Surrogate-model predictions

According to ML-predicted DFT-HSE06, Li substituting for Si next to a Si monovacancy in β-silicon nitride (remark: shallow levels aren't counted) has a transition level above valence band (-2/-3) of 2.42 eV.
At the surrogate DFT-HSE06 level, I substituting for O next to Re substituting for Hf in ordered Hf0.5Zr0.5O2 (space group No. 7) (an ordered alloy) (remark: shallow levels aren't counted) shows a transition level above valence band (+1/0) of 4.08 eV.
According to surrogate DFT-HSE06, K substituting for Hf next to Mg substituting for Hf in baddeleyite-type hafnium oxide (remark: shallow levels aren't counted) has a transition level above valence band (-3/-4) of 2.7 eV.
According to ML-DFT-HSE06, La substituting for Ge next to P substituting for O in rutile germanium dioxide (space group No. 136) (remark: shallow levels aren't counted) has a transition level above valence band (+5/+4) of 0.49 eV.
At the estimated DFT-HSE06 level, Ca substituting for Mo next to Hf substituting for Mo in molybdenite (molybdenum disulfide) (space group No. 194) (remark: shallow levels aren't counted) shows a transition level above valence band (-2/-3) of 1.34 eV.
According to ML-DFT-HSE06, Be substituting for Si next to Ga substituting for Si in hafnon (hafnium silicate) (remark: shallow levels aren't counted) has a transition level above valence band (+1/0) of 0.49 eV.
According to estimated DFT-HSE06, Na on Al's site next to a vacancy of Al in zinc-blende AlAs (space group F-43m) (remark: shallow levels aren't counted) has a transition level above valence band (-2/-3) of 1.46 eV.
At the ML-predicted DFT-HSE06 level, F substituting for O next to a Na interstitial in alpha-quartz silica (space group No. 154) (remark: shallow levels aren't counted) shows a transition level above valence band (+2/0) of 3.79 eV.
At the ML-DFT-HSE06 level, C on the Si site next to Zr substituting for C in 4H-silicon carbide (remark: shallow levels aren't counted) shows a transition level above valence band (+2/+1) of 0.86 eV.
At the ML-DFT-HSE06 level, C substituting for O next to a H interstitial in anatase (titanium dioxide) (remark: shallow levels aren't counted) shows a transition level above valence band (+7/+5) of 2.32 eV.
According to surrogate DFT-HSE06, a Li interstitial next to the N self-interstitial in wurtzite gallium nitride (remark: shallow levels aren't counted) has a transition level above valence band (+1/0) of 1.72 eV.
At the ML-DFT-HSE06 level, P substituting for Al next to W substituting for Al in w-aluminum nitride (remark: shallow levels aren't counted) shows a transition level above valence band (+3/+2) of 2.8 eV.
According to surrogate DFT-HSE06, Ca on Mg's site next to F on O's site in MgO (space group Fm-3m) (remark: shallow levels aren't counted) has a transition level above valence band (+1/-1) of 6.47 eV.
At the ML-estimated DFT-HSE06 level, Al substituting for Zr next to W substituting for Zr in monoclinic zirconia (space group No. 14) (remark: shallow levels aren't counted) shows a transition level above valence band (+1/0) of 3.26 eV.
According to estimated DFT-HSE06, an O monovacancy next to a Li interstitial in monoclinic gallium oxide (remark: shallow levels aren't counted) has a transition level above valence band (+3/+1) of 2.39 eV.
At the estimated DFT-HSE06 level, Sb substituting for Ga next to Zr substituting for Ga in IGZO (space group No. 10) (an ordered alloy) (remark: shallow levels aren't counted) shows a transition level above valence band (+3/+2) of 2.93 eV.